Surrogate-model predictions

ML-r2SCAN+rVV10 run on P63/mmc Co(10-10) on P21/c Co2Al9(101) finished: ideal work of separation = 3.8 J m-2